Machine-learning estimates, not calculations

ML-HSE06 run on cubic yttrium oxide (Ia-3, #206), complex formed by Ag on the Y site and vanadium in an interstitial position (remark: shallow levels aren't counted) finished: E(+2/+3) - E_VBM = 0.35 eV
surrogate HSE06 run on cadmium telluride, complex formed by Li on the Cd site and P on the Te site (remark: shallow levels aren't counted) finished: E(-2/0) - E_VBM = 0.59 eV
ML-HSE06 run on beta-gallium oxide, complex formed by As on the O site and Cu on the Ga site (remark: shallow levels aren't counted) finished: E(-3/-2) - E_VBM = 4 eV
ML-predicted HSE06 run on α-quartz germanium dioxide, complex formed by As on the Ge site and Ba on the Ge site finished: association energy (As_Ge^• + Ba_Ge^•• ⇌ (As_Ge–Ba_Ge)^•••, positive means attraction) = -0.25 eV